* Ba3CaMo4O16 (P1): ML-r²SCAN electronic permittivity 3.36
* Ba2Tl2Ga2Au6S9 (P-1): ML-r²SCAN electronic permittivity by r2SCAN 6.58
* MgGeAsP (I2_12_12_1): ML-r²SCAN and r²SCAN+rVV10 electronic permittivity 9.0
* Ba2CdS2O6 (P-1): ML-r²SCAN electronic permittivity 3.32
* GeAs4S8 (F-43m): ML-HSE electronic permittivity 9.6
* PaOF3 (P-1): ML-r²SCAN and r²SCAN+rVV10 electronic permittivity 3.15
* Ta3O7(OH) (P21/m): ML-r²SCAN electronic permittivity 4.42
* CuCd4PS8 (F-43m): ML-r²SCAN electronic permittivity 7.43
* beta-K2CrO4: ML-r²SCAN electronic permittivity 2.73
* CoPdF5 (Pbcm): ML-r²SCAN electronic permittivity 3.70
* VO(OH) (R3m): ML-HSE electronic permittivity 4.51
* SrCaS4O14 (P-1): ML-r²SCAN electronic permittivity 2.41
* NaLi3US5 (C2/m): ML-HSE electronic permittivity 5.28
* YSb3O6(PO4)2 (R-3m): ML-r²SCAN electronic permittivity by r2SCAN 3.15
* NpP14Pb9O46 (P2_12_12_1): ML-r²SCAN electronic permittivity 3.32
* Ba5V3O13 (P6_3/m): ML-HSE electronic permittivity 3.27